Estimates, from a fitted model

For each compound: ML-estimated Debye temperature θ_D [K]; ML-estimated T_m [kelvin]; ML-estimated incompressibility [GPa]; ML-estimated highest zone-center phonon frequency [cm⁻¹]
SbAsS3 | 204 690 22.0 374
Ti2Al0.76Ga0.24C | 674 2167 144 645
HoOs3B2 | 346 2670 272 621
Si0.33Mo0.67 (P42/mnm, tetragonal) | 539 2419 245 464
ZrCu4Se4 | 245 1288 59 277
Cr3Sn | 401 1601 118 265
NdO3 | 364 1619 112 910
BaPd2Sb4 | 198 1148 65 187
YTl4 | 126 925 47.4 119
ZrTaTi0.92NbVPd0.08 | 249 1696 135 276
LiFeSi | 472 1281 75 451
Mg2Te2Pt | 209 1398 56 269
TbRu2BN | 376 2000 210 887
LaHfPt | 174 1803 95 163
MgSnP2 | 346 1190 63 370
LaGa2Co | 268 1299 85 251
GdRh2I9 | 127 818 17.0 217
YbB2Os3 (P6/mmm, hexagonal) | 319 2527 267 626
LaOsSi2 | 337 1980 133 417
TbAlGe | 358 1672 82 320
La0.95Er0.05Cu0.4Te2 | 211 1533 54 179
RbCrSe2 | 246 1330 49.5 255
Ce2Mn3Ag9Ge7 | 233 1121 85 250
LaSn1.7Pb1.3 | 168 1214 51 132